Estimated by a model fitted to DFT

According to ML-estimated r²SCAN, Zn-vacancy-assisted migration of Zn-site Ti in ZnO (neutral charge state) has a migration barrier of 1.56 eV.
At the ML-predicted HSE level, the F_Si-Ta_Si associate in Si shows an E_bind (> 0 is attractive) for neutral pair from neutral constituents of 2.16 eV.